Properties predicted by machine learning for materials that may not exist (not first-principles results).

When the Os3V/HfO2 interface, interfacial oxygen 2 nm⁻² is calculated with ML-DFT-r2SCAN (remark: a learned potential made the glass; this method failed a lab check), the effective gate work function φm,eff is 4.43 eV. When the (112) orthorhombic Be9Co4Te11 surface (#25) is calculated with ML-r²SCAN+rVV10, the surface energy σ is 0.67 J/m^2. When orthorhombic Pd5PtSn4 (#71) is calculated with ML-DFT-r2SCAN, the bulk elastic modulus is 137 GPa. We ran ML-DFT-HSE06 on an iron dopant on a lithium site in rhombohedral Li4CaP2 (#166) (remark: further charges may be stable) and found that its acceptor ionization energy (0/-1) is 1.70 eV. We ran ML-DFT-HSE06 on monoclinic CaAg2HfO4 (#13) and found that its optical dielectric constant is 4.27. When a nitrogen dopant on a sulfur site in monoclinic AgNiBaS3 (#9) (in the growth that favours it most) is calculated with ML-r²SCAN with HSE06 band edges (remark: further charges may be stable), the E_form (EF at midgap) is 3.54 eV. We ran ML-HSE06+D3 on orthorhombic SrZn2As2 (#62) and found that its formation energy from the elements is -0.78 eV per atom. We ran ML-r²SCAN+rVV10 with HSE06 band edges on Cu (001) on an Y2Si2O7 (110) substrate and found that its electron barrier height is 2.38 eV.